interface of LaAlO3 with PbTiO3, coherently strained to (001)-oriented NdGaO3; an ML model of a dielectric-dependent hybrid+SOC (remark: this method failed a lab check); electron barrier from the first layer into the second layer -1.98 eV
NdTe(100)/orthorhombic perovskite BaTiO3(100) interface; ML-r²SCAN+rVV10 with HSE06 band edges (remark: this method failed a lab check; 4f levels left out); Schottky barrier height for electrons 0.13 eV
Hf3Ge2/ZnS(110) contact; ML-DFT (r2SCAN); γ_int 0.27 J m-2
ErGa3(BO3)4 (P2/c); ML-r²SCAN+rVV10; me* 0.55 m0
Sn(CO3)2 (P21/c); ML-DFT (r2SCAN); predicted energy gap 3.79 eV
NiB(010)/InSb(111)A interface; ML-r²SCAN+rVV10 with HSE06 band edges (remark: this method failed a lab check); Schottky barrier height for electrons 0.00 eV
amorphous barium-nitrogen-oxygen-hydrogen (72 at.% Ba, 6 at.% N, 4 at.% O and 18 at.% H, mass density 2.322 g cm⁻³); ML-r²SCAN+rVV10 (remark: a learned potential made the glass); elastic modulus 28.1 GPa
amorphous Si32.1Ca7O40.2N20.7; ML-r²SCAN with HSE06's shift (remark: a learned potential made the glass; this method failed a lab check); predicted Tauc gap 5.43 eV
MgZnSn2As4 (I-4), Ni on Sn's site; an ML model of the study of a defect (r²SCAN+rVV10, against HSE06's band edges) (remark: further charges may be stable); defect formation energy at mid-gap under the most favorable growth conditions 2.03 eV
TiPt6Zn5 (#10); ML-DFT (r2SCAN); Drude plasma frequency 4.67 eV
monolayer MoSSe (Se side down) on HfN(100); ML-r²SCAN+rVV10; unrelaxed work of separation W_sep 1.19 J m-2
Bi2Fe3Au3 (#150), (03-32) face; ML-r²SCAN+rVV10; surface energy γ 0.84 J m-2
SrMn2F6 (#162); ML-r²SCAN+U; valence-band hole effective mass 13.6 m0
CrV3Se6 (P-1); ML-DFT (r2SCAN); predicted energy gap 0.00 eV
amorphous germanium-arsenic-antimony (28 at.% Ge, 50 at.% As and 22 at.% Sb); ML-r²SCAN+rVV10 (remark: a learned potential made the glass); dens. 5.37 g/cm³
Mo3Sn gate electrode on HfO2; ML-DFT (r2SCAN) (remark: a learned potential made the glass); unrelaxed work of separation 0.97 J m-2
amorphous P49Sr26B25 oxynitride with 42% N; ML-r²SCAN+rVV10 (remark: a learned potential made the glass); elastic modulus 72 GPa
SrBi4Si3O13 (#173); ML-hybrid DFT (HSE06); predicted energy gap 4.85 eV
NiAu2 (#180); ML-hybrid DFT (HSE06); predicted energy gap 0.00 eV
Ti2O(PO4)2 (#12), (10-1) face; ML-r²SCAN+rVV10; ionisation energy 7.91 eV
V2NiAs3 (C2/m); ML-DFT (r2SCAN); formation energy from the elements -0.47 eV per atom
amorphous Si28.3Ca15.2O26N30.5; ML-r²SCAN with HSE06's shift (remark: a learned potential made the glass; this method failed a lab check); predicted Tauc gap 4.89 eV
Zn4In2N3Cl5 (#25); ML-DD-r²SCANH with spin-orbit coupling; predicted energy gap 3.17 eV
amorphous Zn66In22Al12 oxide; ML-r²SCAN+rVV10 (remark: a learned potential made the glass); dens. 5.61 g/cm³